the junction between Si0.21875Ge0.78125 and Si0.96875Sn0.03125, (001) orientation, at the in-plane lattice constant of Si0.65625Ge0.34375 was studied in ML-HSE06+SOC (remark: this method failed a lab check), where its ΔEv (Si0.21875Ge0.78125 relative to Si0.96875Sn0.03125) equals 0.60 eV.

The (101) facet of CaSb2Te4 (Pnma, No. 62) was studied in ML-r2SCAN+rVV10, where its ionization potential (IP) equals 4.92 eV.